Rough figures, taken from calculations and perturbed at random.

If approximate HSE06 is used for Li migration by the interstitial mechanism in GaAs (F-43m, zinc-blende, charge +1), the resulting barrier to long-range migration in three dimensions is about 1.10 eV.
Note on migration of the Hf interstitial in wurtzite AlN (P6$_{3}$mc, No. 186, q = +4) (remark: In r2SCAN a form with the displaced host atom further from the guest, or the host further rearranged, lies up to 0.6 eV below the lowest compact form): migration energy for two-dimensional diffusion in the (0 0 1) plane with approximate r2SCAN is about 1.87 eV.
Estimated migration energy for two-dimensional diffusion in the (0 0 1) plane for Li migration by the interstitial mechanism in La2O3 (P-3m1, hexagonal, charge +1) (remark: The lowest form's or the saddle's largest moves, in the smaller cell and then in HSE06, add up to over 0.8 Å, so HSE06's value is less sure) (approximate HSE06): 0.1 eV.
For a system consisting of vacancy-mediated Al diffusion on the Ga sublattice in zinc-blende GaAs (F$\bar{4}$3m, No. 216, q = -3), the approximate HSE06 barrier to long-range migration in three dimensions is 1.91 eV.
For reference, the approximate r2SCAN migration energy for two-dimensional diffusion in the (0 0 1) plane for migration of the Zn interstitial in bulk 2H-WS$_{2}$ (P6$_{3}$/mmc, No. 194, q = 0) is 1.06 eV.
With approximate HSE06, the migration energy for two-dimensional diffusion in the (0 0 1) plane for migration of the La interstitial in bulk 2H-WS$_{2}$ (P6$_{3}$/mmc, No. 194, q = +3) (remark: r2SCAN's barrier changed by -0.44 eV from the smaller supercell to the larger, so it may not be converged in the cell's size) is about 2.17 eV.
In this work, the migration energy for two-dimensional diffusion in the (0 0 1) plane for vacancy-mediated Ti diffusion on the La sublattice in hexagonal La$_{2}$O$_{3}$ (P$\bar{3}$m1, No. 164, q = -2) at the approximate r2SCAN level is about 2.72 eV.
With approximate HSE06, the barrier to long-range migration in three dimensions for O migration by the vacancy mechanism in C (Fd-3m, diamond-cubic, on C's site, paired with a vacancy of C, charge -1, unpaired electrons: 3) (remark: The lowest form's or the saddle's largest moves, in the smaller cell and then in HSE06, add up to over 0.8 Å, so HSE06's value is less sure; If the spin changes on the way, to 1 unpaired electrons, the barrier in r2SCAN could be as low as 4.81 eV; If the spin changes on the way, to 1 unpaired electrons, the barrier in HSE06 could be as low as 5.16 eV) is about 5.36 eV.
We consider migration of the S interstitial in diamond-cubic Si (Fd$\bar{3}$m, No. 227, q = 0), for which the approximate HSE06 barrier to long-range migration in three dimensions is about 1.74 eV.
System: migration of the B interstitial in fluorite-type NiSi$_{2}$ (Fm$\bar{3}$m, No. 225); functional: approximate r2SCAN; migration energy barrier E$_{mig}$ (for transport at least along [1 0 0]): 0.15 eV.
With approximate r2SCAN, the barrier to long-range migration in three dimensions for Cl migration by the interstitial mechanism in MgO (Fm-3m, rock-salt, charge +1) is 1.97 eV.
The approximate r2SCAN functional places the migration energy for two-dimensional diffusion in the (0 0 1) plane for Sb migration by the interstitial mechanism in BeO (P63mc, wurtzite, charge -1) at 1.12 eV.
The entry for migration of the Al interstitial in polar orthorhombic HfO$_{2}$ (Pca2$_{1}$, No. 29, q = +3) (remark: 1 of the search's elastic bands or relaxations gave no result, which could hide a lower path) records the approximate HSE06 migration energy along [0 0 1] as 2.1 eV.
Modelling vacancy-mediated Co diffusion on the Ru sublattice in hcp Ru (P6$_{3}$/mmc, No. 194) with approximate r2SCAN, one finds that the barrier to long-range migration in three dimensions is about 2.19 eV.
[approximate HSE06] The barrier to long-range migration in three dimensions for migration of the Sn interstitial in zinc-blende BN (F$\bar{4}$3m, No. 216, q = +2) is about 6.96 eV.
This section concerns N migration by the interstitial mechanism in SiC (P63mc, 4H, charge -1), whose migration energy for two-dimensional diffusion in the (0 0 1) plane in approximate HSE06 is about 2.90 eV.
As for vacancy-mediated Cl diffusion on the O sublattice in hexagonal La$_{2}$O$_{3}$ (P$\bar{3}$m1, No. 164, q = +3) (remark: The guest and the vacancy have formal charges of one sign, so they may repel, and be kept together only by the definition; In r2SCAN a form with the empty site further from the guest, or the host further rearranged, lies up to 0.2 eV below the lowest compact form), the migration energy for two-dimensional diffusion in the (0 0 1) plane with approximate HSE06 comes out at 0.75 eV.
The predicted barrier to long-range migration in three dimensions for migration of the Mg interstitial in zinc-blende CdTe (F$\bar{4}$3m, No. 216, q = +2), using approximate HSE06, is 0.2 eV.
